{"formula": "tetragonal IrNi4Co4", "sg": "I4/mmm, No. 139", "case": "Va_Ir^0, iridium chemical potential at its upper limit", "xc": "ML-r²SCAN", "defect formation energy [eV]": 1.88}
{"formula": "monoclinic RbAgN2O6", "sg": "P2_1/c, No. 14", "case": "Va_Ag^0, silver chemical potential at its upper limit", "xc": "ML-r²SCAN", "defect formation energy [eV]": 1.27}